Values estimated by a neural network for real and hypothetical materials (not calculations)

Crystal	Symmetry	System	Method	Remark	Result
In0.5625Ga0.4375As/AlAs0.8125P0.1875 on GaAs(001)	-	-	ML-HSE06 + spin-orbit coupling	this method failed a lab check	hole barrier from the first layer into the second layer 0.84 eV
Li2TiZn3P4	P-3m1, No. 164	(0001) surface	ML-DFT-r2SCAN	-	surface energy γ 0.35 J/m²
C10H13NO6	P1	-	ML-r2SCAN+rVV10	-	average electron effective mass 8.0 m_0
MgZnGe2As4	I-4, No. 82	-	ML-r2SCAN+rVV10	-	bulk modulus 66 GPa